ML-r2SCAN and PBEsol+U gives BaSbTe3 (P212121) a clamped-ion dielectric permittivity ε(∞) of 20.1.
ML-r2SCAN predicts that a neutral vacant Li site in Li3PdGa3O8 (R-3m) (Li-rich regime) has a formation enthalpy of 4.72 eV.
ML-r2SCAN+rVV10 predicts that RbTlSe3 (Cmc21) has an average LTC at 300 K excluding isotope scattering, from r2SCAN Boltzmann transport calculations of 0.42 W/(m·K).
ML-HSE06 predicts that MgCr4S8 (F-43m) has a predicted energy gap of 0.00 eV.